Estimates for ideal, clean interfaces

crystal, functional, remark, work of separation [J/m²]
Cu(111) (Fm-3m) on top of ScNi2(111) (Fd-3m), ML-estimated r2SCAN+rVV10, -, 3.9
P63/mmc Hf2S(10-12) on P21/c ZrO2(11-1), ML-estimated r2SCAN+rVV10, this method failed a lab check: work of separation, 2.2
MgPd(110) (Pm-3m) on top of IrO2(101) (P4_2/mnm), ML-estimated r2SCAN+rVV10, -, 2.8
Ir3Ge7(100) (Im-3m) on top of CuAlTe2(001) (I-42d), ML-estimated r2SCAN+rVV10, this method failed a lab check: work of separation, 1.5